Estimates, from a fitted model

Columns: ML-estimated electrical resistivity ρ [microhm-centimetres]; ML-estimated room-temperature thermal conductivity [W/(m K)]; ML-estimated Debye characteristic temperature [K]; ML-estimated atomic volume [Å³]
Ti0.92Zr0.08 intermetallic = 66 15.6 364 18.1
nickel tin telluride (Ni3Sn2Te6) = 101 8.5 178 24
CaCr6Ge6 = 195 3.14 453 15.1
Eu2Mn0.06Mg2.94Cu9As7 = 136 4.91 249 17.2
gadolinium antimonide (Gd2Sb) = 180 6.3 213 29
Mo0.08W0.92 intermetallic = 6.7 122 387 15.7
Al2GaPt = 32.4 25.8 343 15.8
calcium iron antimonide (CaFe2Sb2) = 210 2.46 218 21
calcium gallium silicide (CaGa2Si2) = 64 7.3 395 21
LuB0.4Fe1.6 = 120 6.0 308 15.0
BaHo2Ga9 intermetallic = 47.5 16.9 277 21
titanium antimonide (Ti2Sb5) = 90 3.52 293 23
praseodymium chromium boride (PrCrB4) = 105 10.7 743 10.6